These calculated values have been blurred a little, so none is exact

approximate HSE06 gives Si substituting for Zr immediately neighbouring one Ga atom in place of a host Zr atom in monoclinic ZrO2 (P21/c) (remark: the host may rearrange around Ga_Zr–Si_Zr(+1)) a ε(+1/0) − E_V of 0.28 eV.
approximate HSE06 gives Ti on the Ge site in quartz-type GeO2 a transition level above valence band (+1/0) of 0.43 eV.
approximate r2SCAN predicts that Mg_Al–V_Al pair carrying total charge -4 in AlAs (F-43m) (zinc-blende) (remark: The guest and the vacancy have formal charges of one sign, so they may repel, and be kept together only by the definition; In r2SCAN a form with the empty site further from the guest, or the host further rearranged, lies up to 0.3 eV below the lowest compact form; The r2SCAN search in 216 sites also met a path whose top is at only about 1.5 eV) has a migration energy (in all three dimensions) of 1.65 eV.
approximate HSE06 gives a complex of titanium on the gallium site and the gallium vacancy in monoclinic Ga2O3 (remark: v_Ga(+2) can rearrange into a lower defect; the host may rearrange around v_Ga(+2); v_Ga can rearrange into a lower defect) a pair binding energy for a Fermi level at the host's own trapped hole's level of -1.49 eV.
approximate HSE06 gives the N_O-H_i complex in cassiterite (SnO2) an energy gain upon N_O(0) + H_i(+1) → N_O–H_i(+1) of -0.27 eV.
approximate HSE06 gives the H interstitial paired with the C_O substitutional defect at nearest-neighbour distance in alpha-Al2O3 (R-3c) a binding energy in the neutral charge state of 5 eV.
approximate r2SCAN gives Ru_Cu bound to a nearest-neighbour Cu vacancy in Cu (fcc) an activation energy for migration (in all three dimensions) of 0.97 eV.
approximate HSE06 gives the Na_Zn-V_Zn pair in zinc-blende ZnS (F-43m) (remark: the host may rearrange around Na_Zn–v_Zn(0); Na_Zn–v_Zn can rearrange into a lower defect; the host may rearrange around v_Zn(+1)) a stabilization energy of the pair in Na_Zn(-1) + v_Zn(+1) → Na_Zn–v_Zn(0) of 1.5 eV.
approximate HSE06 gives Al on Ga's site next to B on Ga's site in wurtzite GaN a fixed-charge binding energy for Al_Ga(0) + B_Ga(+1) → Al_Ga–B_Ga(+1) of -0.27 eV.
approximate HSE06 gives an Al atom occupying a Hf site paired with a Si_Hf substitution in monoclinic HfO2 (P21/c) (remark: some electrons of Al_Hf–Si_Hf(-3) may be the host's own) a thermodynamic -1/-3 level above the valence band of 5.55 eV.
approximate HSE06 predicts that the nearest-neighbour pair of the F_i defect and an extra F atom between lattice sites in fluorite CaF2 (remark: the host may rearrange around F_i(+1)) has a binding energy (attraction positive) for F_i(0) + F_i(+1) → F_i–F_i(+1) of 0.37 eV.
approximate r2SCAN predicts that Ti_int, q = +4 in LaAlO3 (rhombohedral) (remark: In r2SCAN a form with the displaced host atom further from the guest, or the host further rearranged, lies up to 0.3 eV below the lowest compact form) has a migration enthalpy (in all three dimensions) of 2.08 eV.
approximate r2SCAN predicts that Ar migration by the interstitial mechanism in YF3 (Pnma) (orthorhombic, charge 0) (remark: In r2SCAN another form that isn't compact lies up to 0.2 eV below the one that the barrier counts from) has a migration barrier (along [0 1 0]) of 0.64 eV.
approximate HSE06 gives the N-on-O substitution paired with the Si_Y substitutional defect at nearest-neighbour distance in bixbyite Y2O3 a +3/+2 thermodynamic level (from VBM) of 1.84 eV.
approximate HSE06 predicts that the 1NN complex of C substituting for S with a vacancy on the W sublattice in 2H-WS2 has a thermodynamic 0/-1 level above the valence band of 0.84 eV.
approximate HSE06 predicts that a complex of the Sc_Hf substitutional defect and Ta occupying one Hf site at nearest-neighbour separation in HfZrO4 (Pc) (an ordered alloy) has a binding energy (attraction positive) for Sc_Hf(-1) + Ta_Hf(0) → Sc_Hf–Ta_Hf(-1) of 0.25 eV.
approximate r2SCAN gives interstitial platinum diffusion in MgO (Fm-3m) (rock-salt, charge 0) a rate-limiting migration barrier (in all three dimensions) of 0.44 eV.
approximate HSE06 predicts that the Al_C-B_C pair in C (Fd-3m) has a binding energy of the pair in charge state -1 of 0.39 eV.
approximate HSE06 gives the F_i defect in the first coordination shell of a single B atom replacing Ge in zinc-blende SiGe (an ordered alloy) (remark: B_Ge–F_i(0) can rearrange into a lower defect; B_Ge–F_i can rearrange into a lower defect; F_i can rearrange into a lower defect) a charge-neutral pair binding energy of 1.02 eV.
approximate HSE06 predicts that N on the O sublattice immediately neighbouring the N-on-O substitution in anatase TiO2 (remark: N_O–N_O(+6) may not be converged; a level of N_O–N_O may be missing) has a position of the +6/+4 level above the VBM of 1.75 eV.
approximate HSE06 predicts that the Si_La-V_O complex in hexagonal La2O3 (remark: the host may rearrange around Si_La–v_O(-3)) has a binding energy of the pair in charge state -3 of 1.32 eV.
approximate HSE06 predicts that B on the Ga sublattice and Ga at a site normally held by As on neighbouring sites in cubic GaAs (remark: B_Ga–Ga_As can rearrange into a lower defect) has a reaction energy gain for B_Ga(0) + Ga_As(-1) → B_Ga–Ga_As(-1) of 0.98 eV.
approximate HSE06 gives Ag on Zn's site next to S on O's site in wurtzite ZnO (remark: Ag_Zn–S_O(+5) can rearrange into a lower defect; Ag_Zn–S_O(+5) has rearranged away from the named sites; the host may rearrange around Ag_Zn–S_O(+5); Ag_Zn–S_O(+5) may not be converged) a (+5/+3) level measured from the valence band maximum of 0.94 eV.
approximate HSE06 gives the Al_B-Be_B pair in bulk hexagonal BN a reaction energy gain for Al_B(0) + Be_B(-1) → Al_B–Be_B(-1) of -0.24 eV.
approximate HSE06 predicts that the Al_Si-Na_i pair in c-Si has a defect-pair binding energy for Al_Si(-1) + Na_i(+1) → Al_Si–Na_i(0) of 0.92 eV.
approximate r2SCAN predicts that He_i [0] in HfSiO4 (zircon-type) has an activation energy for migration (along [0 0 1]) of 0.11 eV.
approximate HSE06 predicts that the P_Si-V_O complex in zircon-type ZrSiO4 has a binding energy (positive if they attract) (P_Si(+1) + v_O(+2) → P_Si–v_O(+3)) of -1 eV.
approximate HSE06 predicts that Ga on the Si site in 4H-SiC has a 0/-1 thermodynamic level (from VBM) of 0.57 eV.
approximate r2SCAN predicts that Se_P + V_P complex carrying total charge +2 in InP (zinc-blende) (remark: The guest and the vacancy have formal charges of one sign, so they may repel, and be kept together only by the definition) has an activation energy for migration (in all three dimensions) of 2.31 eV.
approximate HSE06 gives substitutional Ga on the Zn site with an extra H atom between lattice sites as its nearest neighbour in InGaZnO4 (P2/m) (an ordered alloy) a binding energy (positive if they attract) (between neutral defects) of -0.45 eV.
approximate HSE06 predicts that N on the O site paired with Si on the In site in bixbyite In2O3 (Ia-3) has a ε(+4/+3) − E_V of 1.06 eV.
approximate HSE06 predicts that a complex of Na replacing a Cu atom and substitutional Na on the Cu sublattice in Cu2O (Pn-3m) has a pair binding energy (Na_Cu(0) + Na_Cu(0) → Na_Cu–Na_Cu(0)) of -0.06 eV.